Machine-learning estimates, not calculations

Formula & Symmetry & Case & Method & Remark & Result \\
\hline
4H-SiC & - & 1NN complex of a single F atom replacing C with Pt substituting for Si & ML-estimated HSE06 & shallow levels aren't counted & 0/-1 charge-state transition energy above the VBM 2.3 eV \\
HfO2 & Pca21 & 1NN complex of Nb substituting for Hf with one Mg atom in place of a host Hf atom & ML-estimated HSE06 & shallow levels aren't counted & energy of the -2/-3 transition above the valence band top 4.9 eV \\